Estimates for ideal, clean interfaces

crystal, theory, remark, work of separation [J/m²]
XeF4(10-2) grown on HfGeTe4(010), estimated r2SCAN+rVV10, -, 0.32
bcc W(111) grown on TiGe2(010), estimated r2SCAN+rVV10, -, 4.17
Ni2B(110) grown on hexagonal CdSe(10-10), estimated r2SCAN+rVV10, this method failed a lab check: work of separation, 2.02
Im-3m V(110) on R-3m KTbS2(10-11), estimated r2SCAN+rVV10, this method failed a lab check: work of separation, 1.7
AcH2(110) grown on RuIn3(101), estimated r2SCAN+rVV10, this method failed a lab check: work of separation, 1.78
PaAs2(001) grown on NbIr(101), estimated r2SCAN+rVV10, -, 2.91
Nb4AlC3(0001) grown on TiSi2(010) (Fddd), estimated r2SCAN+rVV10, -, 3.98
Pnma NiGe(011) on Im-3m Ta(100), estimated r2SCAN+rVV10, -, 3.97
Pd7Se2(001) grown on ZnO(11-20), estimated r2SCAN+rVV10, this method failed a lab check: work of separation, 1.33
Ta2B(001) grown on AlInAs2(112) [zincblende (110)], estimated r2SCAN+rVV10, this method failed a lab check: work of separation, 2.45
PaIr3(100) grown on Sr3SnO(100), estimated r2SCAN+rVV10, -, 2.67
Hf(0001) grown on GaSb(111)A, estimated r2SCAN+rVV10, this method failed a lab check: work of separation, 2.46
CaTiO3(001) grown on Y2O3(110), estimated r2SCAN+rVV10, -, 1.4
Pt2Si(101) grown on Bi2Ti4O11(201), estimated r2SCAN+rVV10, this method failed a lab check: work of separation, 0.88
Na(110)–rock salt-structured KBr(001) interface, estimated r2SCAN+rVV10, this method failed a lab check: a work of adhesion's change between two substrates, 0.16
Pd(100) grown on Hf(10-11), estimated r2SCAN+rVV10, -, 5.69